Rough figures, taken from calculations and perturbed at random.

The approximate HSE06 number for the metastable trap depth E_c − E_t (−2/−3) of La on Hf's site next to Si on Hf's site in HfO2 (Pca21) (remark: some electrons of La_Hf–Si_Hf(-3) may be the host's own) is 1.37 eV.
Approximate HSE06 puts the metastable trap depth E_c − E_t (+3/+2) for S on O's site next to Sc on Hf's site in monoclinic HfO2 (P21/c) (remark: a level of S_O–Sc_Hf may be missing) at 4.03 eV.
[approximate HSE06] The metastable trap depth E_c − E_t (0/−1) for the C-O pair (C_N–O_N) in sinoite (disilicon dinitride oxide) (remark: C_N–O_N(0) has rearranged away from the named sites) is 1.22 eV.
Modelling the N-H pair (N_O–H_i) in cubic yttrium(III) oxide with approximate HSE06, one finds that the metastable trap depth E_c − E_t (+1/0) is about 4.46 eV.
For the metastable trap depth E_c − E_t (+2/+1) of the S-Sn pair (S_As–Sn_Ga) in gallium monoarsenide, approximate HSE06 yields about 0.03 eV.
